YPtCuGa2 intermetallic (space group I-4m2) by ML-DFT-r2SCAN => Drude plasma energy ħΩ_p 5.95 eV
RhPd2In4 intermetallic (space group I4/mmm) by ML-DFT-r2SCAN => Drude plasma energy ħΩ_p 5.89 eV
Sr3Ni8Zn intermetallic (space group R3m) by ML-DFT-r2SCAN => Drude plasma energy ħΩ_p 2.51 eV
magnesium palladium zinc germanide (MgPd4Zn2Ge) (space group P-1) by ML-DFT-r2SCAN => Drude plasma energy ħΩ_p 5.84 eV
Nb12SbTe3 (space group Pmmm) by ML-DFT-r2SCAN => Drude plasma energy ħΩ_p 2.88 eV
HfIn2Ni4Pd10Y3 (space group P4/mbm) by ML-DFT-r2SCAN => Drude plasma energy ħΩ_p 2.90 eV
Y5Mg4Sb (space group P4/mmm) by ML-DFT-r2SCAN => Drude plasma energy ħΩ_p 2.59 eV
TiNb2 intermetallic (space group I4/mmm) by ML-DFT-r2SCAN => Drude plasma energy ħΩ_p 5.69 eV
TiCu2Al2 (space group I4/mmm) by ML-DFT-r2SCAN => Drude plasma energy ħΩ_p 5.06 eV
lutetium americium oxide (LuAm2O4) (space group Pbam) by ML-r2SCAN+U => Drude plasma energy ħΩ_p 1.00 eV
La4IrSi3 (space group Pmm2) by ML-DFT-r2SCAN => Drude plasma energy ħΩ_p 2.40 eV
LaCu9Zn3 intermetallic (space group C2/m) by ML-DFT-r2SCAN => Drude plasma energy ħΩ_p 4.70 eV